Approximate values from a learned model for possibly hypothetical materials.

ML-r²SCAN+rVV10 shifted to the HSE06 gap predicts that Ca3SmP3 (space group No. 198) has a RI at 589 nm of 3.80. ML-DFT-r2SCAN predicts that SrMnBiAs2 (space group No. 129) has a B/G of 2.19. ML-r²SCAN + SOC gives TiSn3Ge12O32 (space group P1) a magnitude of the valence-band spin splitting of 0.02 meV. ML-r²SCAN+rVV10 gives Rh2P(110) deposited on RuSi(110) an interface dipole of -0.36 eV. ML-DFT-HSE06 predicts that the point defect Cl_O in Bi6SeO12 (space group No. 148) (remark: further charges may be stable) has a (0/-1) defect level below the bottom of the conduction band of 0.71 eV. ML-r²SCAN+rVV10 predicts that Rb6Mo3Se8S4 (space group No. 2) has an elastic modulus c66 of 6.7 GPa. ML-DFT-r2SCAN predicts that YCo4Si2 (space group No. 147) has an elastic modulus c33 of 236 GPa. ML-r²SCAN+rVV10 predicts that La2YSc2Sb (space group No. 46) has a DOS(EF) (with SOC) of 0.89 per eV per atom. ML-r²SCAN+rVV10 predicts that Y6CoSb2 (space group No. 128) has a Poisson's ratio σ of 0.250. ML-DFT-r2SCAN predicts that Ca8Mg2Ag (space group No. 12) has a reflectance R(λ_dip) of 50.1 %. ML-r²SCAN+rVV10 predicts that SrCa2O4 (space group No. 2) has a F_vib(600 K) of -73 meV/atom. ML-DFT-r2SCAN gives Na3Li3GePdF14 (space group No. 149) a constant-volume specific heat (Cv, 298 K) of 0.834 J/g·K. ML-DFT-r2SCAN predicts that Al2PtO4F2 (space group No. 156) has a mean vibrational frequency of 437 cm⁻¹. ML-DFT-r2SCAN predicts that Ca2Pt4Ge3Bi (space group No. 115) has a spectral reflectance R(λ) at 550 nm of 57.0 %. ML-r²SCAN+rVV10 predicts that rock salt-structured LiCl(001) covered by Cd(0001) has an equilibrium interfacial distance d0 of 3.59 Å. ML-r²SCAN+U gives MgGaV(PO4)2F2 (space group No. 2) a Curie–Weiss θ of 3 K.